Estimated by a model fitted to DFT

Calculations on CrB (111) (Cmcm) on top of Na (110) (Im-3m) with surrogate r2SCAN+rVV10 yield a work of separation (WoS) of 1.49 J/m^2.
With surrogate r2SCAN+rVV10, we obtain for Ga (010) on top of Pb-ended PbTiO3 (100) (tetragonal perovskite structure) (remark: this method failed a lab check: a work of adhesion's change between two substrates) an interfacial cleavage energy of 0.55 J/m^2.